formula; method; remark; effective work function of the metal on the dielectric [eV]
Mg3Ti on amorphous HfO2; ML-r2SCAN; "a learned potential made the glass; this method failed a lab check"; 3.30
crystalline Mo3PtN4 on amorphous Al2O3 with 7 O/nm² between them; ML-r2SCAN; "a learned potential made the glass; this method failed a lab check"; 5.97
crystalline Sn gate on a-ZrO₂, with 2 interfacial O atoms per nm²; ML-r2SCAN; "a learned potential made the glass; this method failed a lab check"; 4.40
Sr3Re on amorphous Al2O3; ML-r2SCAN; "a learned potential made the glass; this method failed a lab check"; 3.26
crystalline AuNb gate on a-SiO₂; ML-r2SCAN; "a learned potential made the glass; this method failed a lab check"; 4.30
HfLu on amorphous HfO2; ML-r2SCAN; "a learned potential made the glass; this method failed a lab check"; 3.34
crystalline W₃Sc gate on a-HfO₂, with 4.5 interfacial O atoms per nm²; ML-r2SCAN; "a learned potential made the glass; this method failed a lab check"; 3.82
crystalline Mo₃TiCd₄ gate on a-Al₂O₃, with 7 interfacial O atoms per nm²; ML-r2SCAN; "a learned potential made the glass; this method failed a lab check"; 4.72